# Machine-learning estimates for known or invented materials (not first-principles results)

Calculations on AlSi6Sn in P21/m with ML-DFT (r2SCAN) yield a formation energy of 0.03 eV per atom.

With ML-DFT (r2SCAN), we obtain for PbZrO4 in P2/c a predicted energy band gap of 2.35 eV.

Calculations on amorphous Si84Ba6B5La5 oxynitride with 46% N with ML-r2SCAN+rVV10 (remark: a learned potential made the glass) yield an elastic modulus of 120 GPa.

With ML-HSE06 + SOC, we obtain for the InxAl1−xAs (x = 0.9375)/AlxGa1−xSb (x = 0.375) heterojunction (substrate: InP(001)) (remark: this method failed a lab check) a conduction-band edge of Al0.375Ga0.625Sb above that of In0.9375Al0.0625As of 1.00 eV.

Calculations on MnGe3P3 in P21 with ML-DFT (r2SCAN) yield a predicted energy band gap of 0.00 eV.

With ML-DFT (r2SCAN), we obtain for Cs2KRbO2 in Cm a m_e* of 0.42 m0.

Calculations on the NaCaAlGeO5(001) surface in P21 with ML-DFT (r2SCAN) yield an ionization potential (IP) of 5.49 eV.

Calculations on amorphous Ge23Ga6Te71 with ML-hybrid DFT (HSE06) (remark: a learned potential made the glass) yield a predicted electronic gap not counting tail states of 1.25 eV.

Calculations on Co(0001) on BeAl2O4(100) with ML-r2SCAN+rVV10 with HSE06 band edges yield a Schottky barrier height for electrons of 5.12 eV.

With ML-r2SCAN+rVV10 with HSE06 band edges, we obtain for cubic Si(110)/cubic ScNiBi(100) a valence-band edge of Si above that of ScNiBi of -0.54 eV.

Calculations on Rb2TcBr4F2 in C2/m with ML-r2SCAN+rVV10 yield a m_e* of 19.2 m0.

With ML-HSE06 + SOC, we obtain for the AlAs1−xPx (x = 0.5625)/In0.3125Al0.6875As0.625P0.375 heterojunction (substrate: Ge(110)) (remark: this method failed a lab check) a valence-band edge of AlAs0.4375P0.5625 above that of In0.3125Al0.6875As0.625P0.375 of -0.31 eV.

With ML-r2SCAN+rVV10, we obtain for SbAs2Pb9F27 in P21/c a rigidity modulus of 17.6 GPa.

Calculations on the a-HfO2–crystalline Ru3Hf interface, with 2 O/nm² at the interface with ML-DFT (r2SCAN) (remark: a learned potential made the glass) yield a W_sep (unrelaxed) of 3.36 J/m2.

Calculations on a-InSbTeS (atomic ratio In:Sb:Te:S = 26:38:23:13) with ML-r2SCAN with HSE06's shift (remark: a learned potential made the glass; this method failed a lab check) yield a predicted Tauc gap energy E_T of 0.30 eV.

With ML-DFT (r2SCAN), we obtain for Ca47MgGe16O16 in Pmn21 a predicted energy band gap of 0.29 eV.

Calculations on amorphous Zn59W38Si3 oxide with ML-r2SCAN with HSE06's shift (remark: a learned potential made the glass; this method failed a lab check) yield a predicted Tauc gap energy E_T of 4.10 eV.

Calculations on the (110) surface of Ag2HgSnS4 in Pmn21 with ML-r2SCAN+rVV10 yield an ionization potential (IP) of 5.70 eV.

Calculations on La2NbTcO7F in P-1 with ML-hybrid DFT (HSE06) yield a predicted energy band gap of 2.85 eV.

With ML-hybrid DFT (HSE06), we obtain for Sr3In2O6 in I4/mmm a high-frequency dielectric constant of 3.68.

With ML-DFT (r2SCAN), we obtain for amorphous Ca55Mg28La17 (remark: a learned potential made the glass; the modulus is about 15% above a fully relaxed glass's) an elastic modulus of 21.3 GPa.

With an ML model of a dielectric-dependent hybrid + SOC, we obtain for LaScO3/Y0.5Bi0.5Al0.25Sc0.75O3 on BaSnO3(001) (remark: this method failed a lab check) a conduction-band edge of Y0.5Bi0.5Al0.25Sc0.75O3 above that of LaScO3 of -1.22 eV.

With ML-DFT (r2SCAN), we obtain for Y5Ru2Rh in I4/mcm a formation energy of -0.44 eV per atom.

Calculations on the Sc3Ga5O12(201) surface in Cm (from the bulk band edges) with ML-DFT (r2SCAN) yield an ionization potential (IP) of 7.37 eV.

With ML-DFT (r2SCAN), we obtain for Y4ZnCu3 in Im-3m a bulk modulus B_0 of 73 GPa.

Calculations on the In0.5625Al0.1875Ga0.25As/GaAs1−xSbx (x = 0.0625) heterojunction (substrate: GaSb(001)) with ML-HSE06 + SOC (remark: this method failed a lab check) yield a valence-band edge of In0.5625Al0.1875Ga0.25As above that of GaAs0.9375Sb0.0625 of -0.33 eV.

Calculations on FrLa2Ag2F9 in R3m with ML-r2SCAN+U yield a m_e* of 0.66 m0.

Calculations on Cd2PAt in I4/m with ML-r2SCAN+rVV10 yield a hole effective mass m_h* of 0.76 m0.

With ML-r2SCAN with HSE06's shift, we obtain for amorphous Si64La18Ti18 oxide (remark: a learned potential made the glass; this method failed a lab check) a predicted Tauc gap energy E_T of 4.68 eV.

With ML-DFT-LDA, we obtain for La2Y2Se3S3 in Pnma a bulk modulus B_0 of 81 GPa.

With ML-r2SCAN with HSE06 band edges, we obtain for VNi2Ga deposited on ZnO(10-10) (remark: this method failed a lab check) a Schottky barrier height for electrons of -0.18 eV.

Calculations on the Hf3GaO(101) surface in Cmcm with ML-DFT (r2SCAN) yield a work function of 3.81 eV.